cadmium(0001) deposited on potassium chloride (001) / ML-r2SCAN+rVV10 with HSE06 band edges / Schottky barrier to the conduction band: 2.8 eV
magnesium silicon phosphide (I-42d) / ML-HSE / high-frequency dielectric constant: 7.5
amorphous SiO<sub>2</sub>–HfO<sub>2</sub> dielectric stack incorporating a layer of Ga–In–O with cation fractions of 50% Ga and 50% In / ML-r²SCAN (remark: a learned potential made the glass; this method failed a lab check; the HfO2 is largely crystalline) / threshold voltage shift ΔV<sub>th</sub>: -0.04 V
Fm-3m KF(100) on P63mc ZnS(10-10) [4H polytype] / ML-r2SCAN+rVV10 with HSE06 band edges / hole barrier from KF into ZnS: -3.1 eV
NaSiB<sub>3</sub> (R-3m), Sn incorporated on the B sublattice / ML-HSE (remark: further charges may be stable) / (+1/0) CTL above the VBM: 1.8 eV
Sn<sub>2</sub>AgZr<sub>6</sub> (P-62m) / ML-r²SCAN / incompressibility: 108 GPa
In<sub>0.875</sub>Al<sub>0.125</sub>As<sub>0.25</sub>P<sub>0.75</sub>/In<sub>0.5</sub>Al<sub>0.25</sub>Ga<sub>0.25</sub>P heterostructure on In<sub>0.1875</sub>Al<sub>0.8125</sub>P(001) / ML-HSE06 + spin-orbit coupling (remark: this method failed a lab check) / hole barrier from In<sub>0.875</sub>Al<sub>0.125</sub>As<sub>0.25</sub>P<sub>0.75</sub> into In<sub>0.5</sub>Al<sub>0.25</sub>Ga<sub>0.25</sub>P: 0.4 eV
P63/mmc WS2(0001) on C2/m Y2Si2O7(110) / ML-r2SCAN+rVV10 with HSE06 band edges / hole barrier from WS<sub>2</sub> into Y<sub>2</sub>Si<sub>2</sub>O<sub>7</sub>: 2.3 eV
In<sub>0.4375</sub>Al<sub>0.4375</sub>Ga<sub>0.125</sub>As<sub>0.25</sub>P<sub>0.75</sub>/aluminum arsenide heterostructure on InP(001) / ML-HSE06 + spin-orbit coupling (remark: this method failed a lab check) / hole barrier from In<sub>0.4375</sub>Al<sub>0.4375</sub>Ga<sub>0.125</sub>As<sub>0.25</sub>P<sub>0.75</sub> into AlAs: 0.0 eV
ZrGaCuSe<sub>3</sub> (Cmcm) / ML-r²SCAN / incompressibility: 38 GPa
NbSi<sub>12</sub>As<sub>6</sub> (R-3) / ML-r²SCAN / shear modulus μ: 23 GPa
chromium monosilicide contact to 3C-SiC(110) / ML-r2SCAN with HSE06 band edges (remark: this method failed a lab check) / Schottky barrier to the conduction band: 0.5 eV
Pd<sub>9</sub>Te (0 0 1) surface (P4/nmm) / ML-r²SCAN / work function Φ: 4.7 eV
Ti<sub>2</sub>ZnLa<sub>2</sub>CaO<sub>9</sub> (P2<sub>1</sub>/c) / ML-HSE / static relative permittivity: 58
β-AlGaO<sub>3</sub>/β-AlIn<sub>0.5</sub>Ga<sub>0.5</sub>O<sub>3</sub> heterostructure on β-AlIn<sub>0.25</sub>Ga<sub>0.75</sub>O<sub>3</sub>(010) / an ML model of a dielectric-dependent hybrid + spin-orbit coupling (remark: this method failed a lab check) / hole barrier from β-AlGaO<sub>3</sub> into β-AlIn<sub>0.5</sub>Ga<sub>0.5</sub>O<sub>3</sub>: 0.0 eV
CdTi<sub>3</sub>Na<sub>12</sub>O<sub>13</sub> (P-1) / ML-r²SCAN / average lattice thermal conductivity κ<sub>L</sub> at 300 K without isotope scattering (Boltzmann transport equation, r2SCAN): 2.3 W/m-K